# Estimates from a network trained on simulations for known or invented materials

formula	method	free energy of solute segregation to grain boundaries [eV]
I in Cu at 850 K	ML-r2SCAN meta-GGA	-1.26
Sr solute in Cu at 800 K	ML-r2SCAN meta-GGA	-1.93
F in Al at 400 K	ML-r2SCAN meta-GGA	-0.79
Na solute in Ag at 750 K	ML-r2SCAN meta-GGA	-0.24
Bi solute in Ti at 900 K	ML-r2SCAN meta-GGA	-0.37
Mn in Au at 600 K	ML-r2SCAN meta-GGA	-0.05
Re solute in Al at 700 K	ML-r2SCAN meta-GGA	-0.29
Pt in W at 450 K	ML-r2SCAN meta-GGA	-1.76